amorphous YSiAlON (17.7 at.% Y, 12.6 at.% Si, 9 at.% Al, 51.6 at.% O and 9.1 at.% N) | ML-r²SCAN+rVV10 (remark: a learned potential made the glass) | ΔEf -3.15 eV atom⁻¹
HgTeCl (space group C2/m), (30-1) surface | ML-r²SCAN+rVV10 | VBM depth below vacuum 5.90 eV
NiZn on Si(001), with segregated Mg | ML-r²SCAN with HSE06 band edges (remark: this method failed a lab check) | Schottky barrier Φn 0.46 eV
Si(111)/PtSn4 interface | ML-DFT (r2SCAN) | interfacial energy γ 0.58 J/m2
PbTiO3/PbHfO3 heterostructure, coherently strained to (001)-oriented GdScO3 | an ML model of a dielectric-dependent hybrid+SOC (remark: this method failed a lab check) | conduction band offset of PbHfO3 with respect to PbTiO3 0.62 eV
largely disordered PtTi deposited on a-SiO2 | ML-DFT (r2SCAN) (remark: a learned potential made the glass; this method failed a lab check) | effective gate work function φm,eff 3.93 eV
In0.5625Ga0.4375As0.1875P0.8125/AlAs heterostructure, coherently strained to (001)-oriented GaAs | ML-HSE06+SOC (remark: this method failed a lab check) | conduction band offset of AlAs with respect to In0.5625Ga0.4375As0.1875P0.8125 0.12 eV
Y4HfIn12 (space group No. 229) | ML-DFT (r2SCAN) | shear modulus G 26.7 GPa
Hg3SbAsS3 (space group P21/c), neutral S vacancy, S-rich | ML-r²SCAN+rVV10 | ΔEf 1.45 eV
RbSeS4 (space group P-1), (110) surface | ML-r²SCAN+rVV10 | E_surf 0.20 J/m2
amorphous strontium lanthanum titanium oxide (Sr0.66La0.2Ti0.14O1.24) | ML-r²SCAN with HSE06's shift (remark: a learned potential made the glass; this method failed a lab check) | estimated Tauc bandgap Eg 4.34 eV
KRbLa2Tm2S8 (space group No. 1) | ML-DFT (r2SCAN) | shear modulus G 21.4 GPa
MoNCl3 bilayer | ML-r²SCAN+rVV10 (remark: this method failed a lab check) | interlayer separation energy 0.161 J/m2
Ni(111) bonded to corundum-structured In2O3(11−20) | ML-r²SCAN+rVV10 with HSE06 band edges | Schottky barrier Φn -0.41 eV
Ba2Au3Ge (space group No. 25), (102) surface | ML-DFT (r2SCAN) | work function φ 2.91 eV
CoGa3 (space group I4/mmm), (112) surface | ML-r²SCAN+rVV10 | work function φ 4.45 eV
SmDy3Cu5Pd5 (space group No. 62) | ML-DFT (r2SCAN) (remark: 4f levels left out) | estimated band-gap energy 0.00 eV
Al3GaS6 (space group Cmc21), Al on Ga's site, in the growth that favours it most | ML-r²SCAN with HSE06 band edges (remark: further charges may be stable) | defect formation enthalpy with the Fermi energy at midgap -0.06 eV
Ta3Cr (space group No. 123) | ML-DFT (r2SCAN) | estimated band-gap energy 0.00 eV
ZnAu (space group No. 123), (100) surface | ML-DFT (r2SCAN) | work function φ 4.46 eV
C2/c Nb2O5(100) on Fd-3m Ge(110) | ML-r²SCAN+rVV10 with HSE06 band edges | valence band offset of Nb2O5 with respect to Ge -3.76 eV
amorphous zirconium barium oxide (Zr0.9Ba0.1O1.9) | ML-r²SCAN+rVV10 (remark: a learned potential made the glass) | ΔEf -3.65 eV atom⁻¹
SrCaGe(100) (Pnma)/CdS(110) (F-43m) stack | ML-r²SCAN+rVV10 with HSE06 band edges | valence band offset of SrCaGe with respect to CdS 1.77 eV
Ag4SiO4(110) (P4_2/n)/AlSb(110) (F-43m) stack | ML-r²SCAN+rVV10 with HSE06 band edges | valence band offset of Ag4SiO4 with respect to AlSb -1.09 eV
TaTe2(20-1) (C2/m)/CaF2(110) (Fm-3m) | ML-r²SCAN+rVV10 (remark: this method failed a lab check) | work of interfacial separation 0.28 J/m2
Ba6Mg3Si6Sn (space group No. 8) | ML-DFT (r2SCAN) | formation energy -0.49 eV atom⁻¹
Zn2Ni3O8 (space group P63mc) | ML-r²SCAN+U (remark: without LO-TO splitting) | highest Γ-point phonon frequency 726 cm^-1
amorphous Co-Ga-Nb (28 at.% Ga and 20 at.% Nb, balance Co) | ML-DFT (r2SCAN) (remark: a learned potential made the glass; the modulus is about 15% above a fully relaxed glass's) | Young's modulus 144 GPa
amorphous Te-As (31 at.% As, balance Te) | ML-r²SCAN+D3 (remark: a learned potential made the glass) | estimated Eg (without band tails) 0.93 eV
Hg2InPd2 (space group P4/mbm) | ML-DFT (r2SCAN) | plasma energy ħω_p 5.64 eV
amorphous tantalum bismuth silicon lanthanum oxide (Ta0.54Bi0.21Si0.14La0.11O2.11) | ML-r²SCAN+rVV10 (remark: a learned potential made the glass) | ΔEf -2.85 eV atom⁻¹
RbIn6Ga (space group No. 123), (102) surface | an ML model of the study of adsorption in HSE06+D4 (starting from r²SCAN's structures) | O* adsorption energy ΔE_ads (hybrid DFT, HSE06+D4) 0.00 eV